Estimates for ideal, clean interfaces

Q: What does estimated r²SCAN+rVV10 give for the Cu3Al(021)/NdPO4(010) interface (remark: this method failed a lab check: work of separation)?
A: The W_sep is 0.74 J/m2.

Q: What does estimated r²SCAN+rVV10 give for the SrAg5(10-10)/WTe2(001) interface?
A: The W_sep is 1.04 J/m2.

Q: What does estimated r²SCAN+rVV10 give for Fm-3m Ni(111) on P63/mmc Hf2S(10-10)?
A: The W_sep is 3.24 J/m2.

Task: estimate the estimated r²SCAN+rVV10 result for the ε-GaSe(0001)/CaAgAs(10-10) interface.
Answer: W_sep 0.44 J/m2